Source of all values: a machine-learned model estimating the named method's output, not calculations or measurements. Some random noise has been added.

For reference, the estimated r2SCAN dopant segregation energy for an interstitial Ag atom located at the Si(110)/Al boundary (remark: an idealized interface) is about -3.1 eV.
For the 1NN complex of one Co atom in place of a host Cu atom with Sr occupying one Cu site in Cu2O, we find the estimated HSE06 binding energy (cost of moving the two defects far apart, all species neutral) to be about 1.0 eV.
Entry for the Fe interstitial with a vacancy on the O sublattice as its nearest neighbour in HfZrO4 (Pc): estimated HSE06 neutral complex binding energy = about 2.1 eV.
[estimated HSE06] The total neutral-cluster binding energy for a cluster of two S and one Ga substituted next to a vacancy in Ge (Fd-3m) is 5.1 eV.
Estimated HSE06 association energy (energy released on pairing, with all species neutral) for Ge substituting for Si in the first coordination shell of interstitial Na in Si (Fd-3m): 0.1 eV.
Estimated HSE06 defect-pair binding energy for Al2O3 (R-3c) containing interstitial Ta and one Ta atom in place of a host Al atom as nearest neighbours (remark: all defects neutral): 2.3 eV.
The value we adopt for the estimated HSE06 pair binding energy (energy of the isolated neutral defects minus that of the neutral pair) of Mn at a site normally held by Ge with O occupying one Ge site as its nearest neighbour in SiGe, ordered as zinc blende (the real alloy is random) is 1.2 eV.
For the Cu(111)/La2SiO5(100) (X1 oxyorthosilicate structure) boundary decorated with N at a dose of 8.6e14 cm^-2 (remark: this method failed a lab check: a work of adhesion's change between two substrates), the relaxed separation energy per unit area at the estimated r2SCAN+rVV10 level of theory is about 0.6 J/m².
Estimated HSE06 binding energy (neutral pair relative to its separate neutral parts, positive if bound) for a single Sr atom replacing Si adjacent to the Na-on-Ge substitution in SiGe: 3.2 eV.
The estimated HSE06 number for the pair binding energy of a complex of a single C atom replacing Ge and Na at an interstitial site at nearest-neighbour separation in SiGe, ordered as zinc blende (the real alloy is random) (remark: all defects neutral) is about -0.34 eV.
For a system consisting of the B_i defect sitting between the YNi film and the Si(001) surface (remark: an idealized interface), the estimated r2SCAN segregation energy per dopant atom is -3.8 eV.
Note on an extra Fe atom between lattice sites at the interface of La on Si(111) (remark: an idealized interface): dopant segregation energy (best interface site relative to the semiconductor interior, negative if the interface is preferred) with estimated r2SCAN is about -1.7 eV.
For the binding energy (energy released when two neutral defects form a neutral pair) of a complex of one Br atom in place of a host O atom and one Sb atom in place of a host O atom at nearest-neighbour separation in SrTiO3 (I4/mcm), estimated HSE06 yields 2.1 eV.
The pair binding energy that estimated HSE06 assigns to the nearest-neighbour configuration of C occupying one O site and the Mo_i defect in Y2O3 (remark: all defects neutral) is 5.5 eV.
For substitutional F on the Te site as a nearest neighbour of the Zr interstitial in zinc-blende ZnTe, the complex binding energy (sum of the two neutral formation energies minus that of the neutral pair) at the estimated HSE06 level of theory is 0.67 eV.
Based on estimated r2SCAN, the relaxed adhesion energy (work per area to split the interface, minimized over which surface keeps the impurity) for Mo(110) on Mo-ended SrMoO3(001) (cubic perovskite structure) with O at an areal density of 4.8 nm^-2 where the two meet (remark: not checked against measurements) is estimated at about 1.3 J/m².
With exchange and correlation described by estimated HSE06, the neutral-pair binding energy for a single Pt interstitial next to Sn occupying one Ti site in TiO2 (P42/mnm) is about 0.5 eV.
